Estimated by a model fitted to DFT

surrogate HSE run on 3C-SiC (space group F-43m), interstitial F next to interstitial Ni finished: E_bind for neutral pair from neutral constituents (> 0 is attractive) = 1.93 eV
surrogate HSE run on monoclinic ZrO2 (space group P21/c), La on Zr's site next to W on Zr's site finished: E_bind for EF at the CBM (> 0 is attractive) = 0.01 eV